Properties predicted by machine learning for real and hypothetical materials (not first-principles results)

ML-r2SCAN+rVV10, from the Fermi surface run on rhombohedral DyNp3BiAs4 [R32, No. 155] finished: mean plasma frequency = 1.39 eV
ML-r²SCAN run on cubic SrIrIn [P2_13, No. 198] finished: plasma frequency = 2.75 eV